Estimated by a model fitted to DFT

monoclinic HfO2 in P21/c, Re on Hf's site next to Y on Hf's site / estimated HSE06 / pair binding energy (E_F at the CBM, positive if bound) -0.47 eV